These calculated values have been blurred a little, so none is exact

crystal  space group  system  method  remark  result
α-quartz silica  P3$_{2}$21  F–Al complex ($\mathrm{F_{i}}$–$\mathrm{Al_{Si}}$)  approximate HSE  Al_Si–F_i(0) can rearrange into a lower defect; Al_Si–F_i can rearrange into a lower defect  transition level above valence band (0/-1) 2.14 eV
zinc-blende Si$_{0.5}$Ge$_{0.5}$  F-43m  vacancy–B complex ($\mathrm{V_{Ge}}$–$\mathrm{B_{Ge}}$), ordered arrangement of the alloy atoms  approximate HSE  B_Ge–v_Ge(0) can rearrange into a lower defect; v_Ge(0) can rearrange into a lower defect  binding energy (positive if they attract) (B_Ge(-1) + v_Ge(0) + h⁺ → B_Ge–v_Ge(0)) 0.41 eV
bixbyite indium oxide  -  O–Ga complex ($\mathrm{O_{i}}$–$\mathrm{Ga_{In}}$)  approximate HSE  -  binding energy (positive if they attract) (Ga_In(0) + O_i(+1) → Ga_In–O_i(+1)) 0.61 eV
B4 zinc oxide  -  Sn–Cl complex ($\mathrm{Sn_{Zn}}$–$\mathrm{Cl_{O}}$)  approximate HSE  -  binding energy (positive if they attract) (Fermi level at the conduction band's bottom) -0.33 eV
hcp cobalt  -  migration of the $\mathrm{Au_{Co}}$–$\mathrm{V_{Co}}$ pair  approximate r²SCAN  -  migration barrier (in all three dimensions) 1.08 eV
wurtzite aluminum nitride  -  vacancy–Zr complex ($\mathrm{V_{Al}}$–$\mathrm{Zr_{Al}}$)  approximate HSE  -  transition level below conduction band (+2/+1) 5.03 eV
zinc-blende gallium arsenide  -  Zn–Si complex ($\mathrm{Zn_{Ga}}$–$\mathrm{Si_{As}}$)  approximate HSE  -  binding energy (positive if they attract) (Fermi level at mid-gap) -0.63 eV
diamond-cubic germanium  -  migration of the $\mathrm{P_{Ge}}$–$\mathrm{V_{Ge}}$ pair, q=-2, unpaired electrons: 1  approximate HSE  At the lowest form or the saddle a carrier is only weakly bound, and spreads over much of the supercell  migration barrier (in all three dimensions) 1.33 eV
IGZO (InGaZnO$_{4}$)  P2/m  W–Sn complex ($\mathrm{W_{In}}$–$\mathrm{Sn_{In}}$), ordered arrangement of the alloy atoms  approximate HSE  -  binding energy (positive if they attract) (Sn_In(+1) + W_In(+1) → Sn_In–W_In(+2)) -0.43 eV
BN  F-43m  O on N's site next to S on N's site  approximate HSE  -  binding energy (positive if they attract) (O_N(+1) + S_N(+1) → O_N–S_N(+2)) -0.75 eV
monoclinic gallium oxide  -  Ti–F complex ($\mathrm{Ti_{Ga}}$–$\mathrm{F_{O}}$)  approximate HSE  -  binding energy (positive if they attract) (F_O(+1) + Ti_Ga(+1) → F_O–Ti_Ga(+2)) -0.47 eV
GaP  F-43m  Zn migration by the vacancy mechanism, zinc-blende, on Ga's site, paired with a vacancy of Ga, charge -4  approximate HSE  The guest and the vacancy have formal charges of one sign, so they may repel, and be kept together only by the definition  migration barrier (in all three dimensions) 2.02 eV
hexagonal La2O3  P-3m1  N on O's site next to Si on La's site  approximate HSE  -  binding energy (positive if they attract) (N_O(-1) + Si_La(-1) → N_O–Si_La(-2)) 0.26 eV
θ-alumina  C2/m  Hf–Ga complex ($\mathrm{Hf_{Al}}$–$\mathrm{Ga_{Al}}$)  approximate HSE  -  transition level above valence band (+1/-1) 5.54 eV
rutile tin dioxide  -  $\mathrm{F_{i}}$ diffusion, q=-1  approximate HSE  -  migration barrier (along [0 0 1]) 0.08 eV
diamond cubic Si  Fd-3m  C on Si's site next to Pt on Si's site  approximate HSE  -  binding energy (positive if they attract) (Fermi level at the conduction band's bottom) 0.58 eV
m-hafnium oxide  -  vacancy–Sn complex ($\mathrm{V_{Hf}}$–$\mathrm{Sn_{Hf}}$)  approximate HSE  the host may rearrange around Sn_Hf–v_Hf(-1); the host may rearrange around Sn_Hf–v_Hf(-2); Sn_Hf–v_Hf can rearrange into a lower defect  transition level above valence band (-1/-2) 1.9 eV
β-silicon nitride  -  Mg–Mg complex ($\mathrm{Mg_{Si}}$–$\mathrm{Mg_{Si}}$)  approximate HSE  Mg_Si–Mg_Si(-4) may not be converged  binding energy (positive if they attract) (Mg_Si(-2) + Mg_Si(-2) → Mg_Si–Mg_Si(-4)) -2.3 eV
4H-silicon carbide  -  O–Al complex ($\mathrm{O_{i}}$–$\mathrm{Al_{Si}}$)  approximate HSE  -  transition level above valence band (-1/-3) 3.27 eV
cubic zinc selenide  -  vacancy–Al complex ($\mathrm{V_{Zn}}$–$\mathrm{Al_{Zn}}$)  approximate HSE  -  binding energy (positive if they attract) (Fermi level at mid-gap) 0.8 eV
fluorite-type calcium fluoride  -  $\mathrm{Cl_{i}}$ diffusion, q=-1  approximate HSE  In r2SCAN a form with the displaced host atom further from the guest, or the host further rearranged, lies up to 0.5 eV below the lowest compact form; The lowest form's or the saddle's largest moves, in the smaller cell and then in HSE06, add up to over 0.8 Å, so HSE06's value is less sure  migration barrier (in all three dimensions) 0.85 eV
ordered Hf$_{0.5}$Zr$_{0.5}$O$_{2}$  Pc  O vacancy, ordered arrangement of the alloy atoms  approximate HSE  -  transition level below conduction band (0/-1) 0 eV
2H-MoS2  P63/mmc  Cl on S's site next to interstitial H  approximate HSE  -  transition level above valence band (+2/0) 0.32 eV
rutile germanium dioxide  -  migration of the $\mathrm{F_{O}}$–$\mathrm{V_{O}}$ pair, q=+3  approximate r²SCAN  The guest and the vacancy have formal charges of one sign, so they may repel, and be kept together only by the definition  migration barrier (along [0 0 1]) 1.59 eV
anatase titanium dioxide  -  $\mathrm{B_{i}}$ diffusion, q=+3  approximate r²SCAN  -  migration barrier (in all three dimensions) 0.8 eV
antiferrodistortive strontium titanate  -  vacancy–Al complex ($\mathrm{V_{Sr}}$–$\mathrm{Al_{Ti}}$)  approximate HSE  sensitive to the host's soft mode; the perfect host can distort, which the reference lacks; the host may rearrange around Al_Ti–v_Sr(0); the host may rearrange around v_Sr(0)  binding energy (positive if they attract) (Al_Ti(0) + v_Sr(0) → Al_Ti–v_Sr(0)) 0.57 eV
hcp ruthenium  -  migration of the $\mathrm{Mo_{Ru}}$–$\mathrm{V_{Ru}}$ pair  approximate r²SCAN  -  migration barrier (in all three dimensions) 2.85 eV
magnesium oxide (MgO)  Fm-3m  Sc–Ga complex ($\mathrm{Sc_{Mg}}$–$\mathrm{Ga_{Mg}}$)  approximate HSE  -  transition level above valence band (+2/0) 4.37 eV
wurtzite GaN  P63mc  C on N's site next to Cd on Ga's site  approximate HSE  -  binding energy (positive if they attract) (C_N(+1) + Cd_Ga(+1) → C_N–Cd_Ga(+2)) 2.7 eV
monoclinic ZrO2  P21/c  Nb on Zr's site next to a vacancy of O  approximate HSE  -  binding energy (positive if they attract) (Nb_Zr(-1) + v_O(-1) → Nb_Zr–v_O(-2)) 0.39 eV
zinc-blende cadmium telluride  -  migration of the $\mathrm{Cu_{Cd}}$–$\mathrm{V_{Cd}}$ pair, q=-3  approximate HSE  The guest and the vacancy have formal charges of one sign, so they may repel, and be kept together only by the definition  migration barrier (in all three dimensions) 1.03 eV
rhombohedral lanthanum aluminate  -  $\mathrm{Be_{i}}$ diffusion, q=+2  approximate HSE  -  migration barrier (in all three dimensions) 0.94 eV